Machine-learning estimates for possibly hypothetical materials (not calculations)

A (20-21)-oriented surface of hexagonal LiN2Ti3 (P6_3/mmc, hexagonal) was studied in ML-r²SCAN, where its electron work function equals 3.3 eV.
Within ML-r²SCAN, tetragonal BaCl4Li2 (I422, tetragonal) is found to have an estimated bandgap energy of 6.1 eV.
Within ML-r²SCAN+rVV10, trigonal AgBr6KTe (P312, trigonal) is found to have an estimated bandgap energy of 2.3 eV.
Within ML-r²SCAN, tetragonal Ca3GaIn2 (P4/mmm, tetragonal) is found to have an estimated bandgap energy of 0.0 eV.
Within ML-r²SCAN, cubic B3La (Pm-3m, cubic) is found to have an orientation-averaged linear expansion coefficient α(300 K) of 7 ppm/K.
trigonal O6RuTeTl (P312, trigonal) was studied in ML-r²SCAN, where its high-frequency dielectric constant equals 6.0.
Within ML-HSE06 with spin-orbit coupling, orthorhombic Bi2O6W (Aea2, orthorhombic) is found to have an estimated bandgap energy of 3.2 eV.
Within ML-r²SCAN+rVV10, I4/mmm Ba2HfS4(001) on R-3m Ba2NF(10-14) (remark: this method failed a lab check) is found to have a work of separation per unit area of 0.7 J m⁻².
Within an ML model of a learned potential, amorphous S53La42Ta5 oxynitride with 35% N is found to have a mass per unit volume of 5.0 g/cm3.
Within ML-HSE, tetragonal MgS4Sc2 (I-4, tetragonal) is found to have an estimated bandgap energy of 2.7 eV.
Within ML-r²SCAN with HSE06 band edges, Li on Ge's site in LiGaGeO4 (I-4) (remark: further charges may be stable) is found to have a (0/+) charge transition level above the VBM of 1.5 eV.
trigonal CoNiS4Sn (P-3m1, trigonal) was studied in ML-r²SCAN+rVV10, where its estimated bandgap energy equals 0.0 eV.
Within ML-r²SCAN, orthorhombic Mg3PbPd6 (Pmmm, orthorhombic) is found to have a bulk modulus K of 117 GPa.
Within ML-r²SCAN, monoclinic Cd13Fe (C2/m, monoclinic) is found to have an estimated bandgap energy of 0.0 eV.
Cs2NbON5 (Cmcm) was studied in ML-r²SCAN+rVV10 (remark: without LO-TO splitting), where its highest optical phonon frequency at Γ equals 1683 1/cm.
NaGaCr2O4 (P21/m) was studied in ML-r²SCAN+U+rVV10, where its bulk modulus K equals 122 GPa.